Estimated by a model fitted to DFT

## o-HfO2 [Pca21, No. 29], F on the O site complexed with Mn at an interstitial site (F(O)–Mn(i))
ML-predicted HSE results
remark: shallow levels aren't counted
trap level E_t − E_v (1+/0): 4.27 eV

## wurtzite GaN [P63mc], C on N's site next to Cu on Ga's site
ML-estimated HSE results
binding energy for neutral pair from neutral constituents (isolated defects minus complex): 1.07 eV

## rutile TiO2 [P42/mnm], Ca on Ti's site next to Sn on Ti's site
ML-estimated HSE results
remark: shallow levels aren't counted
trap level E_t − E_v (0/2-): 0.57 eV

## CdTe [F-43m], Ta migration by the interstitial mechanism, zinc-blende, charge 0
ML-HSE results
migration barrier: 1.05 eV

## beta-Si3N4 [P63/m, No. 176], Zr on the Si site complexed with Na at an interstitial site (Zr(Si)–Na(i))
ML-predicted HSE results
binding energy for neutral pair from neutral constituents (isolated defects minus complex): 1.77 eV

## 4H-SiC [P63mc], Zn on C's site next to interstitial Li
ML-HSE results
binding energy for neutral pair from neutral constituents (isolated defects minus complex): 3.29 eV

## AlAs [F-43m], C migration by the vacancy mechanism, zinc-blende, on As's site, paired with a vacancy of As, charge +2
ML-HSE results
migration barrier: 2.38 eV

## wurtzite BeO [P63mc, No. 186], N on the O site complexed with Cu at an interstitial site (N(O)–Cu(i))
ML-estimated HSE results
binding energy for N(O)^1- + Cu(i)^2+ ⇌ (N(O)–Cu(i))^1+ (isolated defects minus complex): 2.83 eV

## monoclinic ZrO2, W on the Zr site complexed with Ni at an interstitial site (W(Zr)–Ni(i))
ML-HSE results
binding energy for W(Zr)^1+ + Ni(i)^1+ ⇌ (W(Zr)–Ni(i))^2+ (isolated defects minus complex): 0.26 eV

## β-Ga2O3 [C2/m], F on O's site next to Sc on Ga's site
estimated HSE results
binding energy for Fermi energy at mid-gap (isolated defects minus complex): 0.08 eV

## 2H-WSe2 [P63/mmc], Hf on W's site next to a vacancy of W
ML-predicted HSE results
binding energy for Hf(W)^1- + V(W)^1- ⇌ (Hf(W)–V(W))^2- (isolated defects minus complex): 0.89 eV

## ZnGaInO4 [P2/m, No. 10], Sc on the Ga site complexed with an O-site vacancy (Sc(Ga)–V(O)), ordered mixed crystal
estimated HSE results
remark: shallow levels aren't counted
trap level E_t − E_v (2+/0): 2.56 eV

## hexagonal La2O3 [P-3m1], Mg on La's site next to interstitial Fe
surrogate HSE results
remark: shallow levels aren't counted
trap level E_t − E_v (1-/3-): 5.25 eV

## Ge [Fd-3m], Mn migration by the vacancy mechanism, diamond-cubic, on Ge's site, paired with a vacancy of Ge, charge +2
ML-estimated r²SCAN results
migration barrier: 1.14 eV

## C [Fd-3m], Be on C's site next to interstitial Fe
ML-estimated HSE results
binding energy for Fermi energy at mid-gap (isolated defects minus complex): 3.79 eV

## rhombohedral perovskite AlLaO3, Cd on the Al site complexed with N at an interstitial site (Cd(Al)–N(i))
estimated HSE results
remark: shallow levels aren't counted
trap level E_t − E_v (2+/1+): 0.78 eV

## diamond cubic Si [Fd-3m], Ag on Si's site next to Sn on Si's site
ML-HSE results
remark: shallow levels aren't counted
trap level E_t − E_v (1+/0): 0.2 eV

## cubic Y2O3, Ta on the Y site complexed with an Y-site vacancy (Ta(Y)–V(Y))
ML-HSE results
remark: shallow levels aren't counted
trap level E_t − E_v (2-/3-): 5.59 eV

## corundum Al2O3 [R-3c, No. 167], vacancy-mediated P diffusion on the Al sublattice, 1- charge state
ML-r²SCAN results
migration barrier: 2.82 eV

## sinoite (Si2N2O), K at an interstitial site complexed with Na at an interstitial site (K(i)–Na(i))
ML-HSE results
binding energy for neutral pair from neutral constituents (isolated defects minus complex): 2.94 eV

## BN [F-43m], Mo on B's site next to S on N's site
surrogate HSE results
binding energy for Mo(B)^2+ + S(N)^1+ ⇌ (Mo(B)–S(N))^3+ (isolated defects minus complex): -1.64 eV

## alpha-SnO, Cl on the O site complexed with Ge on the Sn site (Cl(O)–Ge(Sn))
ML-estimated HSE results
binding energy for Cl(O)^1+ + Ge(Sn)^0 ⇌ (Cl(O)–Ge(Sn))^1+ (isolated defects minus complex): 0.03 eV

## α-quartz SiO2, Be on the Si site complexed with N on the O site (Be(Si)–N(O))
ML-HSE results
remark: shallow levels aren't counted
donor ionization energy (1+/0): 5.7 eV

## cubic CaF2, As on the F site complexed with Cu on the Ca site (As(F)–Cu(Ca))
ML-HSE results
binding energy for As(F)^1- + Cu(Ca)^1- ⇌ (As(F)–Cu(Ca))^2- (isolated defects minus complex): 1.39 eV